Surrogate-model predictions

ML-r2SCAN+rVV10 predicts that Cu3Au(111) bonded to MoN-terminated molybdenum mononitride (11−20) (δ-MoN type) (remark: this method has passed no lab check, and failed one on pairs that react) has a work of interfacial separation per unit area of 2.76 J/m^2.
ML-r2SCAN+rVV10 predicts that Pm-3m KZnF3(110) on Pm-3m BaSnO3(110) has an interface separation energy of 2.28 J/m^2.
ML-r2SCAN+rVV10 gives P-3m1 Sb2Te(0001)/P63/mmc dihafnium sulfide (0001) an interface separation energy of 2.05 J/m^2.
ML-r2SCAN+rVV10 gives Fm-3m HfN(100) on Fd-3m Bi2Ir2O7(110) an interface separation energy of 4.13 J/m^2.
ML-r2SCAN+rVV10 predicts that Fm-3m calcium(110)/I-42d magnesium germanium phosphide (001) (remark: this method failed a lab check: work of separation) has an interface separation energy of 2.87 J/m^2.
ML-r2SCAN+rVV10 predicts that P42/mnm ruthenium dioxide (100)/P63/mmc Ti2GaN(10-10) has an interface separation energy of 2.87 J/m^2.
ML-r2SCAN+rVV10 predicts that Fm-3m PtIn2(111)/P42/mnm iridium oxide (101) has an interface separation energy of 1.61 J/m^2.
ML-r2SCAN+rVV10 predicts that Pm-3m ruthenium aluminide (100)/I-42m Cu2CdSiTe4(110) (remark: this method failed a lab check: work of separation) has an interface separation energy of 3.4 J/m^2.
ML-r2SCAN+rVV10 gives Pm-3m thorium monotelluride (110)/R-3 bismuth triiodide (01-12) (remark: this method failed a lab check: work of separation) an interface separation energy of 1.14 J/m^2.
ML-r2SCAN+rVV10 gives P4/mmm BaNb4O6(001)/Fm-3m hafnium nitride (100) an interface separation energy of 1.94 J/m^2.
ML-r2SCAN+rVV10 predicts that I4/mmm NbGa3(001)/Pa-3 copper disulfide (100) has an interface separation energy of 1.61 J/m^2.
ML-r2SCAN+rVV10 predicts that Pm-3m cobalt aluminide (110)/Pnma NdRhO3(001) (remark: this method failed a lab check: work of separation) has an interface separation energy of 3 J/m^2.
ML-r2SCAN+rVV10 gives Fm-3m rhodium(111)/Cmcm BaPdS2(010) (remark: this method failed a lab check: work of separation) an interface separation energy of 1.69 J/m^2.
ML-r2SCAN+rVV10 predicts that P-3m1 Sc2C(0001) on Fm-3m K2PtCl6(111) (remark: this method failed a lab check: work of separation) has an interface separation energy of 3.02 J/m^2.
ML-r2SCAN+rVV10 predicts that Fddd titanium disilicide (001)/P63/mmc manganese antimonide (10-11) has an interface separation energy of 2.25 J/m^2.
ML-r2SCAN+rVV10 predicts that Pnma PdSi(101) on P-31c Ti6O(0001) has an interface separation energy of 3.98 J/m^2.